Estimates for ideal, clean interfaces

| Formula | Method | Remark | Work of separation [J/m2] |
|---|---|---|---|
| Pm-3m AuZn(100) on Fm-3m HfN(100) | surrogate r2SCAN+rVV10 | - | 2.48 |
| Co(0001) on MgSiN2(100) (β-NaFeO2 structure) | surrogate r2SCAN+rVV10 | this method failed its lab check | 2.37 |
| Pd(110) covered by Ta₃B₂(110) | surrogate r2SCAN+rVV10 | - | 5.17 |
| PrHg(100) covered by Nb(110) | surrogate r2SCAN+rVV10 | - | 2.68 |
| FeS₂(100) covered by Ga₂AsP(100) [zincblende (110)] | surrogate r2SCAN+rVV10 | - | 0.96 |
| Fm-3m Ni(111) on P63/mmc AlTi4N3(0001) | surrogate r2SCAN+rVV10 | - | 5.55 |
| Ca(001) coating on MoSi₂(101) | surrogate r2SCAN+rVV10 | this method has passed no lab check, and failed one on pairs that react | 2.23 |
| Pd₂Si(112̄1) covered by LaZn(110) | surrogate r2SCAN+rVV10 | - | 2.55 |
| Mo₃Si(100) covered by hexagonal La(0001) | surrogate r2SCAN+rVV10 | - | 3.16 |
| Au₂O₃(110) covered by Ni₂Si(101) | surrogate r2SCAN+rVV10 | this method failed a lab check: work of separation | 4.65 |
| ZnGa₂O₄(100) covered by BiS₂(101̄) | surrogate r2SCAN+rVV10 | - | 1.43 |
| Ir(100) covered by YZn(100) | surrogate r2SCAN+rVV10 | - | 5 |
| Nb₂O₅(100) covered by UO₂F₂(0001) | surrogate r2SCAN+rVV10 | - | 0.35 |
| CuPd(110) coating on CaMoO₄(112) | surrogate r2SCAN+rVV10 | this method failed a lab check: a work of adhesion's change between two substrates | 0.78 |
| Tm(101̄1) covered by Nb₆C₅(021) | surrogate r2SCAN+rVV10 | - | 3.69 |
| MgB₄(100) covered by WS₂(0001) | surrogate r2SCAN+rVV10 | - | 0.47 |
| SiO₂(100) (I4̄2d) covered by NaH(100) | surrogate r2SCAN+rVV10 | - | 1.32 |
| GdTaO₄(001) covered by In(110) | surrogate r2SCAN+rVV10 | this method failed a lab check: work of separation | 0.46 |
| ZnTe(100) covered by CdZnTe₂(001) [zincblende (100)] | surrogate r2SCAN+rVV10 | - | 0.68 |
| CdO(100) covered by RuAl(100) | surrogate r2SCAN+rVV10 | this method failed a lab check: work of separation | 2.12 |
| C2/m Ni3Sn4(100) on Pnma BaCO3(001) | surrogate r2SCAN+rVV10 | this method failed a lab check: work of separation | 0.89 |
| Rh(111) on ZrSi(111) (FeB structure) | surrogate r2SCAN+rVV10 | this method has passed no lab check, and failed one on pairs that react | 4.44 |
| ScSi(001) covered by LuS(100) | surrogate r2SCAN+rVV10 | - | 1.44 |
| FePd(001) covered by FeAl₃Si₂(100) | surrogate r2SCAN+rVV10 | - | 3.73 |
| K₂S(110) covered by TmAu(110) | surrogate r2SCAN+rVV10 | this method failed a lab check: work of separation | 1 |
| BeSiN₂(100) covered by NbB₂(101̄1) | surrogate r2SCAN+rVV10 | this method failed a lab check: work of separation | 2.19 |
| Ba(110) coating on rutile-structured TiO₂(110) | surrogate r2SCAN+rVV10 | this method failed a lab check: a work of adhesion's change between two substrates | 2.01 |
| KPrTe₂(0001) covered by LaMg(111) | surrogate r2SCAN+rVV10 | this method failed a lab check: work of separation | 0.55 |
| BeO(101̄0) covered by CoSi(100) | surrogate r2SCAN+rVV10 | this method failed a lab check: work of separation | 0.9 |
| TiS₃(001) covered by Nb₃Al₂C(110) | surrogate r2SCAN+rVV10 | this method failed a lab check: work of separation | 2.54 |
| SmSF(001) covered by ZnGeP₂(100) | surrogate r2SCAN+rVV10 | - | 0.66 |
| I4/mmm NbGa3(112) on Fm-3m Cs2PbCl6(100) | surrogate r2SCAN+rVV10 | this method failed a lab check: work of separation | 0.43 |